crystal & symmetry & system & functional & remark & result \\
\hline
hexagonal LaNi$_{2}$Al$_{9}$ & P6/mmm, No. 191 & - & ML-DFT (r2SCAN) & - & resistivity at 300 K 25.1 μΩ cm \\
Fd-3m La2Zr2O7(110) on Fm-3m CsH(100) & - & - & ML-r²SCAN+rVV10 with HSE06 band edges & - & valence offset (film less substrate) -1.95 eV \\
tetragonal RaPb$_{4}$SeO$_{4}$ & I4/m, No. 87 & - & ML-r²SCAN+rVV10 & - & formation energy -1.44 eV/atom \\
Ba0.5Ca0.5Zr0.75Sn0.25O3/BaHf0.75Sn0.25O3 on BaSn0.25Ge0.75O3(001) & - & - & an ML model of a dielectric-dependent hybrid with spin–orbit coupling & this method failed a lab check & electron barrier from the first layer into the second 0.30 eV \\
Ba0.5Pb0.5Hf0.25Sn0.75O3/Sr0.5Pb0.5ZrO3 on LaScO3(001) & - & - & an ML model of a dielectric-dependent hybrid with spin–orbit coupling & this method failed a lab check & hole barrier from the first layer into the second -0.79 eV \\
PdSn/AlP(001) metal-semiconductor junction & - & - & ML-r²SCAN with HSE06 band edges & this method failed a lab check & electron barrier 0.83 eV \\
cubic BaMo$_{2}$O$_{4}$ & Fd-3m, No. 227 & - & ML-DFT (r2SCAN) & - & bulk modulus 127 GPa \\
Im-3m Ta(110) on I-42d CuPN2(101), fit 2 & - & - & ML-r²SCAN+rVV10 with HSE06 band edges & this method failed a lab check & electron barrier 1.82 eV \\
NaCN & Pmmn & - & ML-DFT (r2SCAN) & without LO-TO splitting & highest zone-center phonon 2234 cm-1 \\
hexagonal Li$_{2}$BaPt$_{3}$ & P6/mmm, No. 191 & (20-21) slab & ML-DFT (r2SCAN) & - & surface energy 1.01 J/m2 \\
Sn(100) on CaF2(110) (fluorite structure) & - & - & ML-r²SCAN+rVV10 & this method failed a lab check & work of separation 0.33 J/m² \\
cubic Te (tellurium) & Fm-3m, No. 225 & single manganese impurity atom & ML-DFT (r2SCAN) & - & heat of solution from its element -1.02 eV \\
Mg23HgN16 & P1 & - & ML-DFT (r2SCAN) & - & shear modulus 73 GPa \\
amorphous Nb62Hf32Zr6 oxide & - & - & ML-r²SCAN with HSE06's shift & a learned potential made the glass; this method failed a lab check & estimated Tauc gap 4.27 eV \\
orthorhombic N (nitrogen) & Pbcn, No. 60 & - & ML-r²SCAN+rVV10, quasi-harmonic to first order & - & mean linear thermal expansion at 300 K by r2SCAN 32.0 10⁻⁶/K \\
Tb4Ni26Ge15 & P-43n & - & ML-DFT-PBEsol & - & shear modulus 56 GPa \\
Cs2RbNb3Se6 & R32 & - & ML-hybrid DFT (HSE06) & - & estimated band gap 1.00 eV \\
amorphous Co91Zr9 & - & - & ML-DFT (r2SCAN) & a learned potential made the glass & density 8.64 g/cm³ \\
monoclinic Ga$_{2}$Ge$_{2}$O$_{7}$ & P2$_{1}$/c, No. 14 & (11-2) slab, from the bulk band edges & ML-DFT (r2SCAN) & - & ionization potential 8.58 eV \\
amorphous Ta0.6Zn0.4O1.63P0.18 on 4H-SiC & - & - & ML-r²SCAN with hybrid band edges & a learned potential made the glass; this method failed a lab check & electron barrier 0.53 eV \\
crystalline IrNi on amorphous ZrO2 with 2 O/nm² between them & - & - & ML-DFT (r2SCAN) & a learned potential made the glass; this method failed a lab check & effective work function 5.03 eV \\
SrWO4 & I41/a & (110) surface, from the bulk band edges & ML-DFT (r2SCAN) & - & ionization potential 7.63 eV \\
Mn2HfSe4 & P-3m1 & - & ML-r²SCAN+rVV10 & - & hole mass 0.67 m_e \\
Sr(111) on Sr-terminated SrHfO$_{3}$(101) & - & - & ML-r²SCAN+rVV10 with HSE06 band edges & - & electron barrier 1.26 eV \\